YSe on InGaP2(110) by ML-r²SCAN -> interface energy per unit area -0.1 J/m2
Li2ZnSiS4 (space group I-42m), (100) surface by ML-r²SCAN -> surface energy 0.5 J/m2
rhombohedral Pd<sub>3</sub>S<sub>8</sub> (space group R-3, No. 148) by ML-r²SCAN -> intrinsic resistivity at 300 K 43 μΩ-cm
orthorhombic La<sub>2</sub>SnS<sub>5</sub> (space group Pbam, No. 55) by ML-r²SCAN -> ε<sub>inf</sub> 10
gallium arsenide/AlSb<sub>0.375</sub>As<sub>0.625</sub> heterojunction, strained to InP (001) by ML-HSE06 + SOC (remark: this method failed a lab check) -> band offset CBM(AlAs<sub>0.625</sub>Sb<sub>0.375</sub>) − CBM(GaAs) 0.6 eV
tetragonal YC (yttrium monocarbide) (space group I4/mmm, No. 139), (114) surface by ML-r2SCAN+rVV10 -> surface energy 1.4 J/m2
amorphous Hf1O1.45N0.36 on GaN by ML-r2SCAN with hybrid band edges (remark: a learned potential made the glass; this method failed a lab check) -> conduction band offset (Hf<sub>1</sub>O<sub>1.45</sub>N<sub>0.36</sub> relative to GaN) 1.3 eV
cubic BeS (beryllium monosulfide) (space group F-43m, No. 216), V<sub>Be</sub> migration, ion charge: 2, path: the easiest by ML-r2SCAN on a learned potential's paths -> migration barrier 1.7 eV